Machine-learning estimates, not calculations

Within estimated r²SCAN+rVV10, ZnSiN2 (010) deposited on CaMoO4 (001) is found to have an interfacial work of separation of 2.01 J/m2.

Tm2O2S (0001) deposited on Rb2O (111) was studied in estimated r²SCAN+rVV10, where its interfacial work of separation equals 0.45 J/m2.

TmIn3 (100) deposited on Rb2PtS2 (001) was studied in estimated r²SCAN+rVV10 (remark: this method failed a lab check: work of separation), where its interfacial work of separation equals 0.48 J/m2.

Within estimated r²SCAN+rVV10, NiSb (0001) deposited on SiC2N4 (110) (remark: this method failed a lab check: work of separation) is found to have an interfacial work of separation of 0.61 J/m2.

Ni (100) deposited on CsBr (100) was studied in estimated r²SCAN+rVV10 (remark: this method failed a lab check: work of separation), where its interfacial work of separation equals 0.58 J/m2.

Y2C (0001) deposited on Hf2S (0001) was studied in estimated r²SCAN+rVV10, where its interfacial work of separation equals 3.21 J/m2.

Within estimated r²SCAN+rVV10, bcc W (110) deposited on HfGeTe4 (010) (remark: this method failed a lab check: work of separation) is found to have an interfacial work of separation of 1.85 J/m2.

Within estimated r²SCAN+rVV10, Pt2Ge (11-21) deposited on ferroelectric orthorhombic HfO2 (210) (remark: this method failed a lab check: work of separation) is found to have an interfacial work of separation of 1.31 J/m2.